CaCeFeWO₆ [P1] | ML-r2SCAN+U | hole eff. mass: 10.8 m_0
SmMoO4Br [P-1] | ML-r²SCAN | hole eff. mass: 1.19 m_0
CsYSnTe₃ [P2₁/m] | ML-r2SCAN+rVV10 | hole eff. mass: 0.82 m_0
MgCdSn₂P₄ [I-4] | ML-HSE06 with spin-orbit coupling where it matters, averaged at 300 K, over all directions | average effective mass of holes with the HSE06 hybrid functional: 0.55 m_0
Sr₃ZnRu₂O₉ [P-3m1] | ML-r²SCAN | hole eff. mass: 3.13 m_0
SrEr₂Se₄ [P4₂/nnm] | ML-r2SCAN+rVV10 | hole eff. mass: 0.76 m_0
Ca₃Al₂O₃S₄ [P6₃] | ML-r²SCAN | hole eff. mass: 1.67 m_0
La₅Y₃O₁₂ [P1] | ML-r²SCAN | hole eff. mass: 5.7 m_0
Ba₃In₄O₉ [R32] | ML-r²SCAN | hole eff. mass: 3.05 m_0
C₂₂H₁₆N₂O [P1] | ML-r2SCAN+rVV10 | hole eff. mass: 9.2 m_0
Ba₃Li₅Ca₂Ag₅Sn₅S₂₀ [P2₁/c] | ML-r2SCAN+rVV10 | hole eff. mass: 1.61 m_0
Rb6VCl8 [Fm-3m] | ML-r2SCAN+U+rVV10 | hole eff. mass: 42 m_0
Rb₂NaCoF₆ [Immm] | ML-r2SCAN+U | hole eff. mass: 19.8 m_0
MgCo₂ZnO₄ [Imma] | ML-HSE06 with spin-orbit coupling where it matters, averaged at 300 K, over all directions | average effective mass of holes with the HSE06 hybrid functional: 2.17 m_0
MgHg2S3 [Imm2] | ML-r2SCAN+rVV10 | hole eff. mass: 0.84 m_0
CoAl5(BO3)6 [P-1] | ML-r²SCAN | hole eff. mass: 6.1 m_0